A fitted model's guesses for materials that may not exist (not simulated directly).

- orthorhombic C₆H₄BO₂Cl (Pmn2₁): ML-r2SCAN (remark: without LO-TO splitting) ω_max(Γ) 3172 cm-1
- monolayer α-In2Se3 (tetrahedral In down) on Bi(01-12): ML-r2SCAN+rVV10 with HSE06 band edges (remark: this method failed a lab check) n-type SBH 0.29 eV
- BP(001)–TiPt₃ interface: ML-r2SCAN with HSE06 band edges (remark: this method failed a lab check) n-type SBH 1.23 eV
- monolayer HfS2 on Nb(110): ML-r2SCAN+rVV10 work of separation without relaxation 2.47 J/m2
- a-Zn₀.₆₈Ge₀.₁₇Zr₀.₁₅O₁.₃₂: ML-r2SCAN+rVV10 (remark: a learned potential made the glass) Young's modulus (Y) 94 GPa
- Zn0.5Cd0.5Te/GaAs0.1875Sb0.8125 on Al0.75Ga0.25Sb(001): ML-HSE06 with spin–orbit coupling (remark: this method failed a lab check) conduction band lineup (GaAs₀.₁₈₇₅Sb₀.₈₁₂₅ measured from Zn₀.₅Cd₀.₅Te) -0.58 eV
- Ac3ZnN3 (P4/mmm): ML-r2SCAN enthalpy of formation -1.04 eV/atom
- trigonal TiNb₅Al₆ (P-3m1): ML-r2SCAN electrical resistivity at 300 K 29.4 μΩ-cm
- BaYCuCoO5 (P4mm), (001) surface, from the bulk band edges: ML-HSE06 ionization potential 3.55 eV
- orthorhombic Na₂TlNbS₄ (Fmm2): ML-r2SCAN+rVV10 enthalpy of formation -1.13 eV/atom
- tetragonal RbTlGa₂F₈ (I-4), (121) face: ML-r2SCAN ionization potential 7.52 eV
- a-Sb₃₀Se₄₇Te₂₃: ML-r2SCAN+rVV10 (remark: a learned potential made the glass) mass density 5.38 g/cm³
- YSi₂(001) [I4₁/amd]/NiO(100) [Fm-3m]: ML-r2SCAN+rVV10 with HSE06 band edges (remark: this method failed a lab check) n-type SBH 2.25 eV
- rhombohedral Sc₄PtCu₂Zn (R-3m): ML-r2SCAN shear modulus μ 45.8 GPa
- In₃Ti gate electrode on HfO₂: ML-r2SCAN (remark: a learned potential made the glass; this method failed a lab check) WF_eff 3.87 eV
- orthorhombic NiZrSe₅ (Pnma), (001) face: ML-r2SCAN work function Φ 5.37 eV